Machine-learning estimates, not calculations

bulk 2H-WS2, nearest-neighbor pair of an O atom at an interstitial site and Be at a W site by ML-estimated HSE06 → binding energy (positive if they attract) (between neutral defects) 1.26 eV
monoclinic HfO2, Mo on Hf's site next to W on Hf's site by ML-predicted HSE06 → neutral complex dissociation energy 0.05 eV
hafnon, HfSiO4, Nb in place of one Hf atom beside B replacing a Hf atom by ML-estimated HSE06 → binding energy (positive if they attract) (B_Hf(0) + Nb_Hf(+1) → B_Hf–Nb_Hf(+1)) 0.3 eV
3C-GaP, Te on P's site next to interstitial Ni by surrogate HSE06 → binding energy (positive if they attract) (Te_P(+1) + Ni_i(+1) → Te_P–Ni_i(+2)) -0.4 eV
zinc-blende SiGe, strontium at a germanium site next to a silicon vacancy, an ordered alloy by estimated HSE06 → binding energy (positive if they attract) (Sr_Ge(+1) + v_Si(0) → Sr_Ge–v_Si(+1)) 2.8 eV
silicon, extra, interstitial F atom beside a Cu atom at an interstitial site by ML-predicted HSE06 → binding energy in the neutral charge state 1.43 eV
wurtzite GaN, As at a Ga site paired with a Ge_Ga substitution by surrogate HSE06 → binding energy of the pair in charge state +1 0.14 eV
C (Fd-3m), nearest-neighbour configuration of Ga occupying one C site and the Ga-on-C substitution by ML-predicted HSE06 → binding energy (positive if they attract) (Ga_C(-1) + Ga_C(-1) → Ga_C–Ga_C(-2)) -3.45 eV
rhombohedral LaAlO3, complex of Lu replacing a La atom and an extra, interstitial Li atom by ML-estimated HSE06 → binding energy (Fermi level at the conduction band's bottom) 0.14 eV
diamond-cubic Ge (Fd-3m), Ga_Ge-Sb_Ge pair by ML-estimated HSE06 → binding energy for all-neutral constituents 1.19 eV
hexagonal La2O3, Ga_La-Co_i complex by surrogate HSE06 → neutral complex dissociation energy 0.72 eV
InGaZnO4 (P2/m), complex of Al on the Zn site and Sr in place of one Zn atom, an ordered alloy by surrogate HSE06 → neutral complex dissociation energy 0.09 eV
4H-SiC (P63mc), Mg occupying one Si site and the Zr_Si substitutional defect on neighbouring sites by ML-predicted HSE06 → defect-pair binding energy for Mg_Si(+1) + Zr_Si(0) → Mg_Si–Zr_Si(+1) -0.03 eV
α-Al2O3, complex of substitutional Ca on the Al sublattice and Sb replacing an Al atom by surrogate HSE06 → binding energy (positive if they attract) (between neutral defects) 4.12 eV
GaSb-I, Cu on Ga's site next to interstitial H by ML-predicted HSE06 → neutral-state association energy 1.41 eV
cubic BAs, Na_B-S_As complex by ML-estimated HSE06 → binding energy for Na_B(-1) + S_As(+1) → Na_B–S_As(0) 1.79 eV
litharge-type SnO, complex of Sb on the Sn site and an Y_Sn substitution by ML-HSE06 → binding energy at E_F = the valence band's top -0.17 eV
anatase TiO2, complex of B substituting for Ti and substitutional Mo on the Ti site at nearest-neighbour separation by ML-HSE06 → binding energy of the +3 complex 0.19 eV
C-type Y2O3, Lu_Y-H_i pair by ML-HSE06 → binding energy (positive if they attract) (Fermi level at mid-gap) 0.06 eV
beta-Ga2O3 (C2/m), O interstitial immediately neighbouring a single Na atom replacing Ga by estimated HSE06 → complex binding energy with E_F at mid-gap 1.08 eV
monoclinic ZrO2, Si_Zr-H_i pair by ML-predicted HSE06 → equilibrium binding energy at the host's own trapped hole's level 0.12 eV
zinc-blende GaAs, complex of a S atom occupying an As site and Zr replacing a Ga atom by ML-estimated HSE06 → neutral complex dissociation energy 0.33 eV
bixbyite In2O3, complex of a Mo atom occupying an In site and a Te_O substitution by ML-predicted HSE06 → binding energy with the Fermi level at mid-gap 0.3 eV
wurtzite ZnO (P63mc), complex of a Li_Zn substitution and substitutional Ti on the Zn sublattice by ML-predicted HSE06 → binding energy of the complex formed via Li_Zn(-1) + Ti_Zn(+2) → Li_Zn–Ti_Zn(+1) 1.12 eV